Values estimated by a neural network for materials that may not exist (not first-principles results)

We ran ML-r2SCAN+rVV10 on Ag₆As₄Sr₄Te₉Y₁₈ (I4mm) and found that its daylight through a 10 nm film is 54.4 %.
We ran ML-r2SCAN+rVV10 on BaIrLa (P3̄m1) and found that its daylight through a 10 nm film is 47.4 %.
We ran ML-r²SCAN on Au₂MgRhSn₄Sr₃ (Pmm2) and found that its daylight through a 10 nm film is 33.5 %.
When Sc2ZnCu2 (I4/mmm) is calculated with ML-r²SCAN, the daylight through a 10 nm film is 31.5 %.
When Au₆Sn₅Y₃ (Immm) is calculated with ML-r²SCAN, the daylight through a 10 nm film is 20.1 %.
When Ca₆Ga₂In₅Zn₁₈Zr₄ (C222) is calculated with ML-r²SCAN, the daylight through a 10 nm film is 19.5 %.
When Ba2Sn2Al6Ga3 (I4mm) is calculated with ML-r²SCAN, the daylight through a 10 nm film is 14.2 %.
When Bi₈Br₂SrTe₆Y₁₅ (P1) is calculated with ML-r2SCAN+rVV10, the daylight through a 10 nm film is 46.0 %.
When B₇Fe₃HfMn₄ (C2) is calculated with ML-r²SCAN, the daylight through a 10 nm film is 22.1 %.
We ran ML-r²SCAN on As₃La₂Pt₄Sn (P4̄m2) and found that its daylight through a 10 nm film is 27.7 %.
We ran ML-r²SCAN on SiSrZnZr₂ (I4mm) and found that its daylight through a 10 nm film is 30.3 %.
We ran ML-r²SCAN on Cu3Au2In3 (P-62m) and found that its daylight through a 10 nm film is 19.6 %.
When AlIr₈ (I4/mmm) is calculated with ML-r²SCAN, the daylight through a 10 nm film is 11.0 %.
When CaGeSrZn (F4̄3m) is calculated with ML-r²SCAN, the daylight through a 10 nm film is 29.1 %.
We ran ML-r²SCAN on Ni₈Sb₂Sn (Immm) and found that its daylight through a 10 nm film is 33.8 %.
We ran ML-r²SCAN on DyNi₉V₂ (R3̄m) and found that its daylight through a 10 nm film is 14.7 %.
When BaAuAl6 (P4/mmm) is calculated with ML-r²SCAN, the daylight through a 10 nm film is 18.9 %.
We ran ML-r2SCAN+rVV10 on InS₄Sc₅Te₄ (Fd3̄m) and found that its daylight through a 10 nm film is 48.3 %.
When CInSeY₄ (Cmcm) is calculated with ML-r²SCAN, the daylight through a 10 nm film is 36.3 %.
We ran ML-r²SCAN on Mg4In5Ga4Pt2 (I4/mmm) and found that its daylight through a 10 nm film is 14.0 %.
When GaSi₂Zn₂ (I4/mmm) is calculated with ML-r²SCAN, the daylight through a 10 nm film is 11.5 %.
We ran ML-r²SCAN on Ir₅Pd₂Zn₂ (C2/m) and found that its daylight through a 10 nm film is 12.6 %.
When SmPdCu4 (F-43m) is calculated with ML-r²SCAN, the daylight through a 10 nm film is 26.2 %.
We ran ML-r²SCAN on Au₂CNiSr (I4/mmm) and found that its daylight through a 10 nm film is 30.5 %.
We ran ML-r2SCAN+rVV10 on BaPtZnAs (R3m) and found that its daylight through a 10 nm film is 45.6 %.
We ran ML-r²SCAN on Hf₂OSi (P6₃/mmc) and found that its daylight through a 10 nm film is 23.1 %.
When Sr2Rh2Zn3 (C2/m) is calculated with ML-r²SCAN, the daylight through a 10 nm film is 36.8 %.
When AlLaNiZn (R3m) is calculated with ML-r²SCAN, the daylight through a 10 nm film is 30.7 %.
We ran ML-r²SCAN on Ca2Zn3Sn (Fmmm) and found that its daylight through a 10 nm film is 31.5 %.
We ran ML-r²SCAN on Ba₂P₄YZr (Amm2) and found that its daylight through a 10 nm film is 45.1 %.
We ran ML-r²SCAN on Mg6PtGa (I4/mmm) and found that its daylight through a 10 nm film is 20.1 %.
When MnPbSi₂ (P2₁/m) is calculated with ML-r²SCAN, the daylight through a 10 nm film is 20.2 %.